Output of a DFT surrogate (not simulated directly).

ML-r²SCAN run on Ga2HfO5 (C2/c), (101) surface finished: surface energy = 1.22 J/m²